compound	space group	system	theory	migration barrier Em [eV]
bismuth orthovanadate	C2/c, no. 15	Bi vacancy (Vac_Bi) diffusion, ion charge: 2, path: the easiest	ML-r²SCAN on a learned potential's paths	2.22